Machine-learning estimates, not calculations

| Crystal | Space group | System | Method | Result |
|---|---|---|---|---|
| monoclinic ZrO2 | P21/c | complex of a single N atom replacing O and one O atom in an interstitial position at nearest-neighbour separation | surrogate HSE06 | energy gain upon N_O(+1) + O_i(0) → N_O–O_i(+1) 2.19 eV |
| monoclinic HfO2 | - | Be atom occupying a Hf site next to a La_Hf substitution | ML-predicted HSE06 | fixed-charge binding energy (q = -3) 0.28 eV |